| Crystal | Space group | System | Functional | Remark | Result |
|---|---|---|---|---|---|
| crystalline Ir3NbN4 in contact with amorphous HfO2 | - | - | ML-r2SCAN | a learned potential made the glass; this method failed a lab check | EWF 4.58 eV |
| PbTiO3/AgSb0.75Nb0.25O3 heterostructure on a (001) SrTiO3 substrate | - | - | an ML model of a dielectric-dependent hybrid + SOC | this method failed a lab check | valence band discontinuity ΔE_v (positive if higher in the first layer) 0.63 eV |
| Sr3NiO4 | Pmmm | - | ML-r2SCAN | - | high-frequency relative permittivity 4.51 |
| Ba4SiIn3 | P4/mmm | - | ML-r2SCAN | - | free-carrier plasma frequency 3.40 eV |
| barium molybdate (BaMoO4) | P21/c | Vac_O defect, under the most favorable growth conditions for the defect | ML-r²SCAN with HSE06 band edges | further charges may be stable | ΔH_f (E_F = E_VBM + E_g/2) -0.14 eV |
| amorphous Si15Sb17Te68 | - | - | ML-r²SCAN+rVV10 | a learned potential made the glass | Young's modulus 18.1 GPa |
| CaLaKTeSe2 | Cmcm | - | ML-r²SCAN and r²SCAN+rVV10 | - | static dielectric constant ε_0 11.7 |
| Ca7BeNb8F48 | P1 | - | ML-r²SCAN+U | - | predicted bandgap energy 0.92 eV |